Estimates from a network trained on simulations.

crystal	symmetry	system	functional	remark	result
CaSeF	C2/m	(10-1) surface, from the bulk band edges	ML-r2SCAN+rVV10	-	E_vac − E_VBM 4.98 eV
molybdenum disilicide (001) (I4/mmm) grown on tungsten (100) (Im-3m), lattice match 4	-	-	ML-r2SCAN+rVV10	this method failed a lab check	work of separation 5.67 J m-2
BaInGe	P63/mmc, no. 194	-	ML-r²SCAN	-	shear modulus 27.3 GPa
RhZnAl2	I4/mmm, no. 139	(116) slab	ML-r²SCAN	-	surface formation energy 1.03 J m-2
Cr3Sn4O12	P21, no. 4	-	ML-r2SCAN+U+rVV10	-	formation energy from the elements -2.07 eV atom⁻¹
Cu57Ta43 metallic glass	-	-	ML-r²SCAN	a learned potential made the glass	density ρ 13.01 g cm⁻³
K2Y2CoPd7	P6mm, no. 183	-	ML-r²SCAN	-	formation energy from the elements -0.41 eV atom⁻¹
C14H8ClSnHgNO3	P21, no. 4	-	ML-HSE06	-	predicted Eg 3.17 eV
a-Li2O-PbO-SiO2 (molar ratio 30.7:58.8:10.5)	-	-	ML-r2SCAN with HSE06's shift	a learned potential made the glass; this method failed a lab check	predicted band gap energy by the Tauc method 3.02 eV
Na5CuAs2	P63/mmc	-	ML-r2SCAN+rVV10	-	formation energy from the elements -0.46 eV atom⁻¹
MgS0.4375Se0.5Te0.0625/In0.4375Al0.4375Ga0.125P, coherently strained to (110)-oriented Ge	-	-	ML-HSE06 + spin-orbit coupling	this method failed a lab check	conduction band lineup (In0.4375Al0.4375Ga0.125P measured from MgS0.4375Se0.5Te0.0625) -0.18 eV
HfRu (110) (Pm-3m) grown on molybdenum disulfide (0001) (P63/mmc)	-	-	ML-r2SCAN+rVV10	this method failed a lab check	work of separation 1.68 J m-2
Li8Ti12B32F	R3m, no. 160	-	ML-r²SCAN	-	formation energy from the elements -0.92 eV atom⁻¹
Pr4Hf3O12	P-1	at 300 K	ML-r²SCAN	-	isotopically pure κph 5.3 W/m·K
LiZrPt	Cmcm, no. 63	-	ML-r²SCAN	-	predicted Eg 0.00 eV
K4Sr3Pa2Cu3Se3F15	P-1	Cu vacancy, in the growth that favours it most	ML-r2SCAN with HSE06 band edges	further charges may be stable	formation energy with the Fermi level at midgap -0.37 eV
Mg2CdSeS2	Cmc21, no. 36	substitutional potassium on the cadmium site	an ML model of the study of a defect (r2SCAN+rVV10, against HSE06's band edges, with one trapped carrier's self-interaction removed)	further charges may be stable	defect formation energy at mid-gap under the most favorable growth conditions 1.41 eV
BaSr2Sn2S2O5	P21/m, no. 11	(10-3) slab	ML-r2SCAN+rVV10	-	E_vac − E_VBM 4.92 eV
Y5Bi4P	I4/mmm	-	ML-HSE06	-	predicted Eg 0.00 eV
a-Si0.69Al0.26Y0.05O1.25N0.4	-	-	ML-r²SCAN	a learned potential made the glass	predicted bandgap with tail states 3.75 eV
MnVO3	R-3, no. 148	substitutional silicon on the vanadium site	an ML model of the study of a defect (r2SCAN, against HSE06's band edges)	further charges may be stable	defect formation energy at mid-gap under the most favorable growth conditions 1.34 eV
ScTi2Zn2W	Pmm2, no. 25	-	ML-r²SCAN	-	shear modulus 58 GPa
amorphous B84Ti16 oxide	-	-	ML-r2SCAN with HSE06's shift	a learned potential made the glass; this method failed a lab check	predicted band gap energy by the Tauc method 4.93 eV
MgV4O10	Amm2	-	ML-r2SCAN+U, with HSE06's ε∞	-	εs 9.3
aluminum tantalate (010) (Pbcn) grown on lithium niobite (0001) (P63/mmc)	-	-	ML-r2SCAN+rVV10 with HSE06 band edges	-	valence band lineup (AlTaO4 measured from LiNbO2) -4.33 eV
amorphous Si18Mo67Ba15	-	-	ML-r2SCAN+rVV10	a learned potential made the glass	formation energy per atom 0.16 eV atom⁻¹
Li2HfZrZn4Se8	R3m	Li and Zn on each other's sites, charge: 0	ML-r²SCAN	-	total energy change on exchanging the positions of two nearby atoms -0.13 eV
Ba2PaN3	C2/m, no. 12	neutral missing nitrogen atom, N-rich	ML-r2SCAN+rVV10	-	defect formation enthalpy ΔHf 2.86 eV
CaTi(SeO4)3	R3c, no. 161	-	ML-r²SCAN	-	predicted Eg 3.19 eV
Sn2CuV2O4F6·2H2O	P21/c, no. 14	-	ML-r²SCAN	-	effective mass of holes 14.1 m_0
Ti3NbC3N	Pm-3m, no. 221	-	ML-r²SCAN	-	formation energy from the elements -1.18 eV atom⁻¹
indium antimonide (110) (F-43m) grown on silver indium oxide (01-12) (R-3m), lattice match 2	-	-	ML-r2SCAN+rVV10 with HSE06 band edges	-	valence band lineup (InSb measured from AgInO2) 1.65 eV